ML estimates for real and hypothetical materials.

According to an ML model of the study of adsorption in HSE06+D4 (starting from r²SCAN+rVV10's structures), orthorhombic HoLa₃Se₆ (1 1 0) (space group Cmc2₁) has an energy change on hydrogen adsorption using the HSE06 hybrid functional with Grimme's D4 dispersion of 1.0 eV.
According to ML-r²SCAN+rVV10 with HSE06 band edges, the orthorhombic hafnium pentatelluride (010)/cubic rubidium oxide (111) interface, coincidence cell 3 (remark: this method failed a lab check) has a Schottky barrier Φ_n of 2.1 eV.
At the ML-r²SCAN with HSE06 band edges level, BaSi on InGaAs2(110) (remark: this method failed a lab check) shows a Schottky barrier Φ_n of -0.1 eV.
According to ML-r²SCAN+rVV10 with HSE06 band edges, P63/mmc Ta2AlC(0001) on P63/mmc BN(0001), fit 2 (remark: this method failed a lab check) has a Schottky barrier Φ_n of 2.3 eV.
According to ML-HSE06+SOC, the gallium antimonide–Al₀.₆₈₇₅Ga₀.₃₁₂₅As₀.₂₅Sb₀.₇₅ heterointerface on a (001) GaSb substrate (remark: this method failed a lab check) has a valence band offset of GaSb with respect to Al₀.₆₈₇₅Ga₀.₃₁₂₅As₀.₂₅Sb₀.₇₅ of 0.4 eV.
At the ML-r²SCAN level, monoclinic Bi₂Al₂Ba₄TeO₁₅ (space group C2) shows a m_h* of 2.9 m_e.
According to ML-r²SCAN, cubic ReW₃ (3 3 1) (space group Fm-3m) has a vacuum work function of 4.6 eV.
According to ML-r²SCAN, a neutral B vacancy in Mg2InB7 (space group P-4m2) (B-rich) has a defect formation enthalpy ΔH_f of 1.6 eV.
At the ML-r²SCAN+rVV10 level, hexagonal zinc oxide (0001)A deposited on cubic potassium magnesium fluoride (100) (remark: this method failed a lab check) shows an ideal work of separation (W_sep) of 1.3 J/m^2.
According to ML-r²SCAN, neutral Va_Ag in monoclinic HgAg₅Mg₁₀Cs₃Sb₁₀ (space group Pc) (Ag-rich) has a defect formation enthalpy ΔH_f of 0.4 eV.
At the ML-r²SCAN+rVV10 with HSE06 band edges level, a lead (111)/scandium disilicate (111) stack shows a Schottky barrier Φ_n of 2.0 eV.
According to ML-r²SCAN+rVV10, orthorhombic HfRb₂O₃ (0 0 1) (space group Pnma) has a valence band maximum below the vacuum level of 4.0 eV.
According to ML-r²SCAN, monoclinic Pt₈W₃ (1 1 2) (space group C2/m) has an E_surf of 2.2 J/m^2.
According to an ML model of a dielectric-dependent hybrid+SOC, the CaSn₀.₂₅Ti₀.₇₅O₃–sodium niobate heterointerface on a (001) SrTiO₃ substrate (remark: this method failed a lab check) has a conduction band offset of NaNbO₃ with respect to CaSn₀.₂₅Ti₀.₇₅O₃ of -0.7 eV.
At the ML-r²SCAN+rVV10 with HSE06 band edges level, a ruthenium aluminide (110)/K-terminated potassium magnesium fluoride (001) stack shows a Schottky barrier Φ_n of 4.9 eV.
According to ML-r²SCAN, orthorhombic GaScSr₂S₅ (space group Cmc2₁) has a static relative permittivity of 13.